Machine-learning estimates, not calculations

compound & method & remark & work of separation [J/m²] \\
\hline
Fm-3m Co2MnAl(100) on Pm-3m strontium titanate (100) & ML-r²SCAN+rVV10 & this method failed a lab check: work of separation & 2.99 \\
Cmcm BaPd(010) on Pnma Cd2GeAs4(001) & ML-r²SCAN+rVV10 & this method failed a lab check: work of separation & 0.93 \\
Pm-3m TiIr3(111) on I41/amd SrCu2O2(100) & ML-r²SCAN+rVV10 & this method failed a lab check: work of separation & 2.06 \\
Im-3m V(111) on R-3m SrSn2As2(0001) & ML-r²SCAN+rVV10 & - & 2.7 \\
I4/mcm pentavanadium trisilicide (100) on Fm-3m sodium fluoride (100) & ML-r²SCAN+rVV10 & this method failed a lab check: work of separation & 1.37 \\
Pm-3m LuPd(110) on R-3m Ba3Nb2O8(01-12) & ML-r²SCAN+rVV10 & this method failed a lab check: work of separation & 1.26 \\
Pm-3m YbPd(110) on Pm-3m thorium monotelluride (110) & ML-r²SCAN+rVV10 & - & 1.8 \\
Cmcm zirconium monosilicide (010) on F-43m gallium phosphide (100) & ML-r²SCAN+rVV10 & this method failed a lab check: work of separation & 1.93 \\
Pnma Ir2Si(001) on Fm-3m diiridium phosphide (111) & ML-r²SCAN+rVV10 & - & 3.47 \\
Pt(001) on ZrSi2(001) (C49 structure) & ML-r²SCAN+rVV10 & this method has passed no lab check, and failed one on pairs that react & 4.89 \\
P63/mmc Ta4AlC3(0001) on F-43m silicon carbide (111)B & ML-r²SCAN+rVV10 & this method failed a lab check: work of separation & 5.43 \\
Pnma palladium monosilicide (111) on R-3m Ti5Al2C3(0001) & ML-r²SCAN+rVV10 & - & 4.42 \\
P63/mmc strontium(10-11) on P-31m lithium hexafluorozirconate (20-21) & ML-r²SCAN+rVV10 & this method failed a lab check: work of separation & 0.39 \\
Pm-3m HoHg(111) on P6/mmm magnesium diboride (10-11) & ML-r²SCAN+rVV10 & - & 2.27 \\
Fm-3m NbN(100) on P-62m Pt2Ge(10-11) & ML-r²SCAN+rVV10 & - & 2.05 \\
P4/mmm Ba2Nb5O9(001) on Im-3m chromium(100) & ML-r²SCAN+rVV10 & - & 3.01 \\